Estimates, from a fitted model

For each compound: ML-estimated thermal conductivity [W/(m K)]; ML-estimated characteristic Debye temperature [K]; ML-estimated average atomic volume [Å³ per atom]; ML-estimated bulk modulus [GPa]; ML-estimated enthalpy of formation ΔH_f [eV/at.]
Na2YLuH8, 3.25 414 11.54 41.6 -0.52
YH4BrO6, 1.16 339 11.23 39.7 -1.28
LiEuMo2O8, 2.97 354 13.60 85 -2.52
Ca0.95Ba0.05F2, 6.3 485 13.92 80 -4.25
Ba(ReO4)2, 1.79 208 16.40 29.5 -2.05
Sr2MgP2, 2.09 324 26.8 47.4 -1.18
Ca4.8Gd0.2Nb3O12F, 1.74 479 13.52 114 -3.33
CsMn3O2, 2.95 281 17.34 52 -1.37
VP2NO7 (#14), 2.69 408 13.14 33.4 -2.11
SrNiSnO4, 3.13 420 12.87 130 -2.16
BaCd2Sn2, 18.8 192 28.6 41.5 -0.45
ZrCoAs, 7.8 440 15.17 166 -0.93
Cs3Bi0.27Sb1.73Br9, 0.280 127 38.1 13.1 -1.31
MgTeS4, 1.36 245 23.8 27.2 -0.56
Gd3YO6, 4.86 390 15.50 137 -3.83
Sc0.8Al0.2F3, 6.3 506 14.76 75 -4.17
bismuth monofluoride, 24.3 151 20.8 46.1 -1.38
CuBiBr2O, 0.64 172 21.5 40.1 -0.85
Mn2NbSb12, 4.24 241 25.5 61 -0.12
Na3Al0.06B0.94P2, 2.23 287 23.2 23.1 -0.44
Cs6MgV2Ga2Se12, 0.53 144 33.0 17.8 -1.18
YNiAs, 9.2 332 18.12 104 -1.11
Eu3TaO7 (#225), 2.14 382 13.74 147 -3.45
Pbcm H2Te, 4.49 141 20.6 8.5 0.09
Mg8In3Ge (#225), 35.1 270 22.4 44.9 -0.17
RbSrCl3, 1.29 197 33.1 21.9 -2.63
CdP, 2.34 257 21.5 66 -0.17
S0.7Se0.3, 1.85 162 26.1 10.4 0.00
rubidium tin trichloride, 0.65 161 32.2 16.8 -1.59
KPrSb4O12, 4.03 419 13.80 111 -2.04
BeAl1.98Cr0.02O4, 28.6 1045 8.17 243 -3.42
Ba13Ge6Sn8As22, 1.13 215 29.5 41.6 -0.74